## In₂Ga₃O₆(AsO₄) (space group P-3)
ML-r2SCAN+rVV10 results
conduction-band effective mass: 0.3 m_0

## AsSe₂F (space group Pnna)
ML-r2SCAN+rVV10 results
conduction-band effective mass: 0.6 m_0

## Sr4RhTaO8 (space group Cmmm)
ML-r2SCAN meta-GGA results
conduction-band effective mass: 0.6 m_0

## CsSeO₂F (space group Pnma)
ML-r2SCAN meta-GGA results
conduction-band effective mass: 2.2 m_0

## C₂₄H₂₄I₂S₂Rh₂ (space group P-1)
ML-r2SCAN+rVV10 results
conduction-band effective mass: 5 m_0

## Ca₂Te₂RhF₇ (space group C2)
ML-r2SCAN+rVV10 results
conduction-band effective mass: 1.2 m_0

## RbK₂Ag₃Bi₂ (space group R-3m)
ML-r2SCAN+rVV10 results
conduction-band effective mass: 0.24 m_0

## Cu₃(SeO₄)₂·H₂O (space group C2/c)
ML-r2SCAN meta-GGA results
conduction-band effective mass: 12 m_0

## Ge2As2Se5 (space group P-3m1)
ML-r2SCAN+rVV10 results
conduction-band effective mass: 0.20 m_0

## SnIrI₅ (space group P2₁)
ML-r2SCAN+rVV10 results
conduction-band effective mass: 1.3 m_0

## C12H14Bi4O5 (space group P-1)
ML-r2SCAN+rVV10 results
conduction-band effective mass: 2.1 m_0

## CdCo(VO₄)(OH) (space group Pnma)
ML-r2SCAN+U results
conduction-band effective mass: 7 m_0

## La3B5O12 (space group P21212)
ML-r2SCAN, without spin-orbit coupling, over all directions results
conduction-band effective mass: 10 m_0

## double perovskite Ca₂GdTaO₆
ML-r2SCAN meta-GGA results
conduction-band effective mass: 1.2 m_0

## Cu₃PaTe₄ (space group P-43m)
ML-r2SCAN+rVV10 results
conduction-band effective mass: 5 m_0

## BaSr₃Ti₄O₁₂ (space group Pm-3m)
ML-r2SCAN+rVV10 results
conduction-band effective mass: 0.7 m_0

## Ba₂LuS₃Br (space group P4/nmm)
ML-r2SCAN+rVV10 results
conduction-band effective mass: 0.5 m_0

## K3Tl3Cd4Ge2Cl18 (space group P-3m1)
ML-r2SCAN+U+rVV10 results
conduction-band effective mass: 0.6 m_0

## Hf₅Si₃Ge₂O₂₀ (space group P4/n)
ML-r2SCAN+U results
conduction-band effective mass: 2.3 m_0

## C₁₀H₁₀O₄S₂ (space group P-1)
ML-r2SCAN+rVV10 results
conduction-band effective mass: 3 m_0

## KBaSb (space group P-1)
ML-r2SCAN+rVV10 results
conduction-band effective mass: 0.4 m_0

## MnThSb₂O₈ (space group Cmmm)
ML-r2SCAN+U results
conduction-band effective mass: 0.4 m_0

## KBeCl2F (space group Pnma)
ML-r2SCAN meta-GGA results
conduction-band effective mass: 0.5 m_0

## TiGa₃Ag₃Se₆O₂₀ (space group Pna2₁)
ML-r2SCAN meta-GGA results
conduction-band effective mass: 8 m_0

## ZnIBr (space group Ima2)
ML-r2SCAN+rVV10 results
conduction-band effective mass: 0.4 m_0

## CsTlCuVTe₄ (space group Cc)
ML-r2SCAN+rVV10 results
conduction-band effective mass: 2.5 m_0

## Ba₃Sn₄P₆ (space group P2₁/m)
ML-r2SCAN+rVV10 results
conduction-band effective mass: 0.5 m_0

## Si₁₄H₁₂BrNO₄ (space group P2/m)
ML-r2SCAN+rVV10 results
conduction-band effective mass: 1.8 m_0

## K2AgVSe4 (space group Fddd)
ML-r2SCAN+rVV10 results
conduction-band effective mass: 4 m_0

## CaY₃CuTe₅S (space group Cc)
ML-r2SCAN+rVV10 results
conduction-band effective mass: 0.5 m_0

## Ag₂Mn₃Br₈ (space group Pc)
ML-r2SCAN+U results
conduction-band effective mass: 0.4 m_0

## Ba₈Hf₃Zr₅O₂₄ (space group Pm-3m)
ML-r2SCAN meta-GGA results
conduction-band effective mass: 0.6 m_0